# Values estimated by a neural network for known or invented materials

Calculations on CdS(000-1) contacted by Cr3Si with ML-r²SCAN yield an interface energy of 1.5 J/m².
With ML-r²SCAN, we obtain for lithium sodalite (Al3Li4Si3O12Cl) a static εr of 4.9.
Calculations on the orthorhombic LaOS(110)/monoclinic Ga2O3(100) interface with ML-r2SCAN+rVV10 with HSE06 band edges yield a VBO (LaOS relative to Ga2O3) of 3.5 eV.
Calculations on a neutral vacancy on the Mg sublattice (VMg) in ordered Ba0.75Ca0.25Mg2 [R3m] (magnesium chemical potential at its upper limit) with ML-r²SCAN yield a formation energy of 0.8 eV.
With ML-r2SCAN+rVV10, we obtain for C2H8AsNO3 [P21] an effective mass of electrons of 2.3 m_0.
With ML-r²SCAN, we obtain for Cr5Rb6K4O15 [Cmce] (temperature: 300) an average lattice thermal conductivity κL at 300 K without isotope scattering (Boltzmann transport equation, r2SCAN) of 0.7 W/m·K.
Calculations on CaLa2BeTeS4 [I4/mcm] with ML-r²SCAN yield an enthalpy of formation of -2.0 eV per atom.
Calculations on SnAmRa2O6 [Fm-3m] with ML-r²SCAN yield an average lattice thermal conductivity κL at 300 K without isotope scattering (Boltzmann transport equation, r2SCAN) of 5 W/m·K.
With ML-r²SCAN, we obtain for Mg18O19 [P-3m1] (temperature: 300) an average lattice thermal conductivity κL at 300 K without isotope scattering (Boltzmann transport equation, r2SCAN) of 21 W/m·K.
With ML-r²SCAN, we obtain for the (100) surface of ZrRuTe [F-43m] (from the bulk band edges) an ionization potential of 3.9 eV.
With ML-HSE06, we obtain for CaGa4O7 [P63/m] an estimated electronic band gap of 4.7 eV.
Calculations on Zr2MgNa2Se6 [C2/m] with ML-r2SCAN+rVV10 yield an estimated electronic band gap of 1.4 eV.
With an ML model of a dielectric-dependent hybrid with spin–orbit coupling, we obtain for the junction between β-Al1.5In0.5O3 and β-Al1.25Ga0.75O3 on β-Ga2O3(001) (remark: this method failed a lab check) a VBO (β-Al1.5In0.5O3 relative to β-Al1.25Ga0.75O3) of -0.1 eV.
With ML-HSE06, we obtain for Be4BO4N [C2/m] an estimated electronic band gap of 7.8 eV.
With ML-r²SCAN, we obtain for the Cu host with Se solute at T = 400 K a Gibbs energy of GB segregation of -0.9 eV.
With ML-r2SCAN+rVV10, we obtain for HgLi2GeSeS3 [P1] a K0 of 38 GPa.
Calculations on a (001) slab of Tm2GeSbTe2 [P-4m2] with ML-r2SCAN+rVV10 yield an electron work function of 5.0 eV.
Calculations on a (100) slab of SnLaNaO4 [P4/nmm] (from the bulk band edges) with ML-HSE06 yield an ionization potential of 6.0 eV.
With ML-HSE06 with spin–orbit coupling, we obtain for the junction between AlSb and InP on InP(110) (remark: this method failed a lab check) a CBO (InP relative to AlSb) of -0.4 eV.
Calculations on an Al-for-Be substitution (AlBe) in BeMg2Te2S [Cmc21] with ML-HSE06 (remark: further charges may be stable) yield a (+1/0) donor level above the valence band of 3.0 eV.
With ML-r²SCAN, we obtain for AlHfNi2 [Fm-3m] an estimated electronic band gap of 0.0 eV.
Calculations on W(110) on VB(111) (CrB structure) with ML-r2SCAN+rVV10 (remark: this method failed a lab check) yield a separation work of 5.7 J/m².
With ML-r²SCAN, we obtain for PdNaIO6 [P312] (T = 300 K) an isotopically pure κph of 11 W/m·K.
With ML-r²SCAN, we obtain for Na4Cl [R-3m] an enthalpy of formation of -0.8 eV per atom.